Learned estimates of DFT results for materials that may not exist (not simulated directly).

When H5LuNa2 [Cmcm, #63] is calculated with ML-HSE, the estimated bandgap is 3.66 eV.